Values estimated by a neural network for possibly hypothetical materials (not simulated directly):

## Sc5NbMg6 (Ibam)
ML-DFT (r2SCAN) results
ħω_p: 2.19 eV

## YNi2In2 (I4/mmm)
ML-DFT (r2SCAN) results
ħω_p: 5.17 eV

## Mg5Ge2Bi2 (Cmce)
ML-DFT (r2SCAN) results
ħω_p: 3.28 eV

## La3Ga4Ni2Pt9 (P2_1/c)
ML-DFT (r2SCAN) results
ħω_p: 2.48 eV

## Ca2Rh3 (Cmce)
ML-DFT (r2SCAN) results
ħω_p: 3.64 eV

## PaMn5Ga3Co8Ge2 (P1)
ML-DFT (r2SCAN) results
ħω_p: 2.24 eV

## Nb12Li3Si (Pmmm)
ML-DFT (r2SCAN) results
ħω_p: 3.30 eV

## AlZnCu5Pd5 (P-4)
ML-DFT (r2SCAN) results
ħω_p: 5.45 eV

## ScGe (scandium monogermanide) (Immm)
ML-DFT (r2SCAN) results
ħω_p: 3.40 eV

## Y4Rh2AuIn (Pmm2)
ML-DFT (r2SCAN) results
ħω_p: 3.37 eV

## CaMgPd2Si2 (P-3m1)
ML-DFT (r2SCAN) results
ħω_p: 5.85 eV

## Ag3FePd3O8 (C2/m)
ML-r²SCAN+U results
ħω_p: 1.37 eV

## Mg4AuGa4 (I4/mmm)
ML-DFT (r2SCAN) results
ħω_p: 7.10 eV

## MgIn4Ga (C2/m)
ML-DFT (r2SCAN) results
ħω_p: 7.80 eV

## Ta2Si (P-62m)
ML-DFT (r2SCAN) results
ħω_p: 3.02 eV

## Sr3Rh2 (P4/mbm)
ML-DFT (r2SCAN) results
ħω_p: 2.16 eV